Machine-learning estimates, not calculations

AlN (P63mc), migration of interstitial P, wurtzite, charge +3 / ML-predicted HSE06 / energy barrier for diffusion (excluding formation) 1.84 eV
bulk 2H-WS2, K_W-O_S pair / estimated HSE06 / binding energy for E_F pinned at mid-gap 1.37 eV
4H-SiC, nearest-neighbour configuration of the Sc-on-Si substitution and the Ag-on-Si substitution / ML-HSE06 (remark: shallow levels aren't counted) / transition level above valence band (+1/0) 0.06 eV
α-quartz SiO2, As_Si-Ba_Si complex / estimated HSE06 (remark: shallow levels aren't counted) / -1/-2 charge-state transition energy above the VBM 6.35 eV
θ-Al2O3 (C2/m), Mn interstitial and Be at an interstitial site side by side / estimated HSE06 (remark: shallow levels aren't counted) / ε(+2/+1) − E_V 4.71 eV
diamond (C), 1NN complex of a single B atom replacing C with the Si_C substitutional defect / estimated HSE06 / binding energy (attraction positive) for B_C(-1) + Si_C(0) + 2 h⁺ → B_C–Si_C(+1) 0.58 eV
CoSi2, Au(Si) diffusing via V(Si), fluorite-type / ML-r2SCAN / migration barrier 1.77 eV
zinc-blende GaAs (F-43m), one K atom in an interstitial position as a nearest neighbour of Sc at a site normally held by Ga / ML-predicted HSE06 / fixed-charge binding energy (q = +1) 0.13 eV
Ga2O3, 0 state of Ni interstitial, β-phase / surrogate r2SCAN / migration barrier 0.36 eV
Hf0.5Zr0.5O2 in hafnia's polar orthorhombic form, with Hf and Zr in alternate (001) planes, K at a site normally held by Hf and one K atom in an interstitial position on neighbouring sites / estimated HSE06 (remark: shallow levels aren't counted) / charge transition level (0/-2) below the conduction band minimum 3.98 eV
ZnO (P63mc), interstitial bromine diffusion, wurtzite, charge +3 / surrogate r2SCAN / diffusion barrier 0.92 eV
monoclinic HfO2, one Cu atom in an interstitial position with substitutional Be on the Hf site as its nearest neighbour / ML-HSE06 (remark: shallow levels aren't counted) / +2/+1 charge-state transition energy above the VBM 0.55 eV
wurtzite GaN, first-neighbour pair formed by a single Ga vacancy and Cl at a site normally held by N / ML-estimated HSE06 / binding energy of the complex formed via Cl_N(+2) + v_Ga(-3) → Cl_N–v_Ga(-1) 4.7 eV
monoclinic ZrO2, first-neighbour pair formed by interstitial Cl and the Na_i defect / ML-HSE06 / complex binding energy for total charge +1 0.25 eV
InGaZnO4 (P2/m), substitutional Fe on the Zn site paired with a single Zn atom replacing O at nearest-neighbour distance, an ordered alloy / ML-predicted HSE06 / fixed-charge binding energy (q = 0) 1.33 eV
diamond cubic Si (Fd-3m), N_i interstitial beside Lu at a Si site / ML-estimated HSE06 / energy gain upon Lu_Si(+1) + N_i(+1) → Lu_Si–N_i(+2) 1.07 eV
sinoite (Si2N2O), 1NN complex of Y on the Si sublattice with interstitial H / estimated HSE06 / E_B (neutral) 4.94 eV
zinc-blende InP (F-43m), Si on In's site next to interstitial O / ML-predicted HSE06 / complex binding energy for total charge +1 0.45 eV
MgO (Fm-3m), Hf substituting for Mg beside Fe substituting for Mg / surrogate HSE06 / binding energy (positive if they attract) (Fe_Mg(-1) + Hf_Mg(0) → Fe_Mg–Hf_Mg(-1)) 0.73 eV
wurtzite BeO, single C atom replacing Be in the first coordination shell of the Zr_Be substitutional defect / ML-HSE06 (remark: shallow levels aren't counted) / location of ε(0/-1) above the valence band edge 6.9 eV
bixbyite In2O3, 1NN complex of a single Ga atom replacing In with an extra Mn atom between lattice sites / estimated HSE06 (remark: shallow levels aren't counted) / +3/+2 level relative to the VBM 1.39 eV
Ge-I, interstitial Ni beside P on the Ge site / ML-estimated HSE06 / pair binding energy (P_Ge(+1) + Ni_i(0) → P_Ge–Ni_i(+1)) 0.02 eV
TiO2 (P42/mnm), Ni_Ti with a neighbouring V_Ti in charge state +2, rutile / surrogate r2SCAN / energy barrier for diffusion (excluding formation) 1.87 eV
hafnon, HfSiO4, substitutional Sc on the Si sublattice beside an In atom occupying a Si site / estimated HSE06 (remark: shallow levels aren't counted) / 0/-1 ionization level above the VBM 0.93 eV
β-Si3N4 (P63/m), B on Si's site next to C on N's site / ML-estimated HSE06 / binding energy of the complex formed via B_Si(0) + C_N(+1) → B_Si–C_N(+1) 1.49 eV
zinc-blende SiGe (F-43m), O substituting for Si as a nearest neighbour of substitutional Ca on the Ge site, an ordered alloy / ML-estimated HSE06 / complex binding energy, Ca_Ge(0) + O_Si(+1) → Ca_Ge–O_Si(+1) 2.5 eV
ZnTe, Al on interstitial sites with charge +1, zinc-blende / ML-predicted r2SCAN / activation energy for migration 1.03 eV
cubic GaSb, C on Ga's site next to P on Ga's site / estimated HSE06 / complex binding energy, C_Ga(0) + P_Ga(0) → C_Ga–P_Ga(0) 0.52 eV
rutile SnO2 (P42/mnm), Be atom occupying a Sn site next to an extra, interstitial Be atom / surrogate HSE06 / binding energy (positive if they attract) (Be_Sn(-1) + Be_i(+2) → Be_Sn–Be_i(+1)) 2.1 eV
bulk 2H-WSe2, Cd substituting for W directly beside a single Mg atom replacing W / surrogate HSE06 (remark: shallow levels aren't counted) / position of the -1/-2 level above the VBM 0.77 eV